# Approximate values from a learned model for possibly hypothetical materials (not first-principles results)

crystal; space group; case; theory; remark; result
iron gallium germanide Fe8GaGe; P4/m; (121) slab; ML-r2SCAN meta-GGA; -; work function Φ 4.71 eV
K2NiCl5; I4mm; -; ML-r²SCAN+U+rVV10; -; valence-band hole effective mass 1.72 mₑ
lithium lanthanum aluminum selenide Li2LaAlSe4; I-42m; neutral lanthanum vacancy (V_La), La-rich; ML-r2SCAN meta-GGA; -; defect formation energy 8.97 eV
Li3BeAlMoS10; P-1; -; ML-r2SCAN meta-GGA; -; shear modulus G 14.2 GPa
CuScS2(11-20)/Ga7Te10(01-12) stack; -; -; ML-r²SCAN+rVV10 with HSE06 band edges; -; valence band offset E_v(CuScS2) − E_v(Ga7Te10) -0.28 eV
C14H13WV2O2S; P-1; -; ML-r²SCAN+rVV10; -; valence-band hole effective mass 17.6 mₑ
intermetallic MgPdIn; Pnma; (101) slab; ML-r²SCAN+rVV10; -; work function Φ 3.97 eV
P63/mmc Hf(10-10) on P-6m2 WC(10-10); -; -; ML-r²SCAN+rVV10; this method failed a lab check; separation work 5.43 J m-2
amorphous silicon zirconium oxynitride (Zr/(Si+Zr) = 0.37, N/(N+O) = 0.34); -; -; ML-r²SCAN with HSE06's shift; "a learned potential made the glass; this method failed a lab check"; predicted Tauc-plot optical bandgap 3.90 eV
Mg2Ge(111)/SrTiO3(110) stack; -; -; ML-r²SCAN+rVV10 with HSE06 band edges; -; valence band offset E_v(Mg2Ge) − E_v(SrTiO3) 3.25 eV
Re; P63/mmc; dilute O solute; ML-r2SCAN meta-GGA; -; solution energy relative to the elemental solute 0.41 eV
mercury beryllium telluride HgBe2Te3; P42/mnm; (201) slab; ML-r²SCAN+rVV10; -; γ_surf 0.40 J m-2
silver molybdenum oxide Ag12Mo4O17; P2/m; calcium dopant on a silver site (Ca_Ag), in the growth that favours it most; ML-r²SCAN with HSE06 band edges; further charges may be stable; E_form (E_F at midgap) 1.28 eV
manganese cobalt antimonide Mn4Co15Sb; P4/mmm; -; ML-r2SCAN meta-GGA; -; plasma energy 4.08 eV
HfZr3NbB3S2; C2221; -; ML-r2SCAN meta-GGA; -; plasma energy 3.10 eV
Ra3Ca2ScGaOsO12; R3m; -; ML-evGW0; -; predicted energy gap 2.25 eV
TiAl(001)/perovskite CaSnO3(100); -; -; ML-r²SCAN+rVV10 with HSE06 band edges; this method failed a lab check; barrier height Φ_Bn -0.19 eV
intermetallic MgAu3Bi3; P63/m; (10-11) slab; ML-r2SCAN meta-GGA; -; work function Φ 4.28 eV
PbZr0.25Ti0.75O3/KNbO3 on PbZr0.25Ti0.75O3(001); -; -; an ML model of a dielectric-dependent hybrid + SOC; this method failed a lab check; valence band offset E_v(PbZr0.25Ti0.75O3) − E_v(KNbO3) 0.87 eV
Ba2InSbS5; Cmc21; sulfur-on-indium antisite (S_In), in the growth that favours it most; ML-r²SCAN+rVV10 with HSE06 band edges; further charges may be stable; E_form (E_F at midgap) 0.96 eV
CsSbH2Cl8; P-1; carbon dopant on an antimony site (C_Sb); ML-HSE06 hybrid DFT; further charges may be stable; (0/-1) acceptor level above the valence band 1.93 eV
amorphous As0.58Te0.04Se0.38; -; -; ML-r²SCAN with HSE06's shift; "a learned potential made the glass; this method failed a lab check"; predicted Tauc-plot optical bandgap 1.22 eV
cesium yttrium tungsten oxide CsYW2O8; C2/m; -; ML-HSE06 hybrid DFT; -; E_f -2.57 eV per atom
La4Al3Ag6Au; P4/mmm; -; ML-r²SCAN+rVV10; -; E_f -0.37 eV per atom
I4/mmm La2BiO2(103) on Pnnm FeAs2(010); -; -; ML-r²SCAN+rVV10; this method failed a lab check; separation work 0.91 J m-2
amorphous silicon boron oxynitride (B/(Si+B) = 0.29, N/(N+O) = 0.18); -; -; ML-r²SCAN+rVV10; a learned potential made the glass; Young's modulus (Y) 72 GPa
MgRe24Mo5Pt2; P3m1; -; ML-r2SCAN meta-GGA; -; predicted energy gap 0.00 eV
In2As2O7; P21/c; -; ML-r2SCAN meta-GGA; -; effective mass of electrons 0.61 mₑ
monolayer phosphorene on Ir(110); -; -; ML-r²SCAN+rVV10; -; unrelaxed work of separation W_sep 5.05 J m-2
Au(100)/single-layer Bi2Se3; -; -; ML-r²SCAN+rVV10 with HSE06 band edges; this method failed a lab check; barrier height Φ_Bn -0.71 eV
intermetallic Er4Os7La6; R3; -; ML-r2SCAN meta-GGA; -; K_0 86 GPa
Ba2Cu4USe6; P21/c; -; an ML model of an optimally tuned hybrid with spin-orbit coupling; -; predicted energy gap 1.72 eV